None of the values below was calculated or measured; each is a machine-learned estimate of what the named method would yield. Some random noise has been added.

Using ML-HSE06, we find that the incremental binding energy (separate cluster and interstitial minus the combined complex, all neutral) for the Mg2V complex in diamond cubic Si (Fd-3m) after capturing one sulfur atom in an interstitial position is 3.94 eV.
The pairing energy (positive = bound) for neutral pair from neutral constituents obtained with ML-HSE06 for a P–Br defect pair (PO–BrO) in hafnium zirconate (Pc, no. 7, atomically ordered alloy) is 3.5 eV.
We report the ML-r2SCAN segregation energy (best interface site versus semiconductor bulk, negative values favour pile-up) for the Mn_i defect at the boundary between SiGe(100) and a film of LaGe (relaxed from COD 7222537) (remark: an idealized interface) as -1.8 eV.
For the binding energy Eb (> 0 is attractive) for neutral pair from neutral constituents for a pair made of Ag on a lattice site and Ag on a lattice site in α-Ge, the ML-HSE06 value is 1.04 eV.
ML-HSE06 puts the total neutral-cluster binding energy for the dopant-decorated vacancy TeP3V in germanium (Ge) at about 6.5 eV.
The ML-r2SCAN result for the separation energy per unit area (after relaxation, impurity kept on the side that minimizes the energy) of an overlayer of Pt(111) on Al₂O₃(0001) (corundum structure) with 1.0e15 atoms/cm² of boron at the buried interface (remark: not checked against measurements) is 1.4 J m-2.
Entry for one gold atom in an interstitial position at the Ge(110) face beneath a layer of ErAs (remark: an idealized interface): ML-r2SCAN segregation energy (final minus initial energy as the dopant leaves the semiconductor interior for the best interface site) = -3.0 eV.
The complex binding energy (neutral pair from neutral constituents, energy released on pairing) obtained with ML-HSE06 for the (V_Se–H_Se) defect complex in 2H-tungsten diselenide is 0.36 eV.
Note that the ML-HSE06 binding energy (positive if they attract) (between neutral defects) for Cl on O's site next to interstitial Nb in tetragonal SrTiO3 (I4/mcm) is -0.07 eV.
For one sulfur atom in place of a host Si atom at the interface between In₀.₈Nb₀.₂O₁.₇ and Si(100) (remark: an idealized interface; a learned potential made the glass), the dopant segregation energy (best interface site relative to the semiconductor interior, negative if the interface is preferred) expected from ML-r2SCAN is about -1.2 eV.
Question: For H on Si's site next to interstitial Zr in zinc-blende SiGe (F-43m, an ordered alloy), what is the binding energy (positive if they attract) (between neutral defects) in ML-HSE06? Answer: about 2.5 eV.
In this work, the E_bind (neutral defects, > 0 is attractive) for the W_{Ge}-W_{Ge} complex in zinc-blende Si0.5Ge0.5 (long-range-ordered alloy) at the ML-HSE06 level is 0.8 eV.
